## SiPN3 (No. 4)
ML-HSE06 hybrid DFT results
electronic permittivity: 3.83

## FrTa(PO4)2 (No. 12)
ML-HSE06 hybrid DFT results
electronic permittivity: 2.68

## spinel Sc2CdSe4
ML-HSE06 hybrid DFT results
electronic permittivity: 7.06

## Cs4Pr2Cd3Te4S8 (No. 71)
ML-r2SCAN meta-GGA results
electronic permittivity by r2SCAN: 5.64

## CaN2I2 (C2/m)
ML-r2SCAN meta-GGA results
electronic permittivity by r2SCAN: 2.95

## Y2Zr2VNbO12 (P2)
ML-PBE0 results
electronic permittivity: 4.51

## Al4Ga3Fe9O24 (No. 148)
ML-r2SCAN meta-GGA results
electronic permittivity by r2SCAN: 5.14

## TbHTe (P-6m2)
ML-r2SCAN meta-GGA results
electronic permittivity: 9.5

## Ra(PF6)2 (No. 115)
ML-r2SCAN meta-GGA results
electronic permittivity by r2SCAN: 1.87

## Na3RuF6 (No. 14)
ML-r2SCAN+U and PBEsol+U results
electronic permittivity: 2.32

## Ba2Cu2TeMnF2 (No. 99)
ML-HSE06 hybrid DFT results
electronic permittivity: 5.80

## ThNbN3 (I4/mmm)
ML-r2SCAN meta-GGA results
electronic permittivity by r2SCAN: 11.9

## Rb2TiMo3O12 (C2)
ML-r2SCAN meta-GGA results
electronic permittivity by r2SCAN: 3.26

## Al3RuO7 (No. 15)
ML-HSE06 hybrid DFT results
electronic permittivity: 4.87

## Fr2Cs2SeF2 (R-3)
ML-r2SCAN meta-GGA results
electronic permittivity by r2SCAN: 3.18

## ScAm2TaO7 (No. 74)
ML-r2SCAN meta-GGA results
electronic permittivity: 5.53